Estimates, from a fitted model

ML-estimated average volume per atom [Å³]:
V3As4O15, 12.16
Y3NaSi2O8F2, 12.36
In3S5, 23.1
rubidium lead fluoride, 20.8
NiFeLi2F7, 10.80
WZnYbAgO6, 12.31
TiCaBr6, 31.3
Pb2TaYO6, 14.51
C10H5ClS3, 13.13
Gd2S3O12, 13.70
Ba1.99Mg0.01PdO3, 17.43
CoInC2N3F5, 14.52
Fe6Co2Dy5, 17.76
P19H18O, 14.80
CuMg4As2P4O20, 11.54
Ho2TeO6, 12.98
Cs2H6OsSO10, 13.81
CdGd2Ge2, 22.8
In8H6AgN4, 15.85
AgZnP (P-62m), 17.10
CoAsH1.6Na2.4KO3, 15.93
GaCr2Ge, 13.96
BaPt2Pb4, 26.3
Hf4Te33Ru16 (I-43d), 23.2
CuZn2P1.92As0.08, 16.39
NdCo2As2, 16.47
NaSbS16F6, 22.3
K2Ce2Sb4H2S11, 24.4
Ga3NdO8Sr2, 14.53
CdIBrCl2, 30.5
Bi3AlRb5, 41.3
Nb3.4Ge0.6, 17.57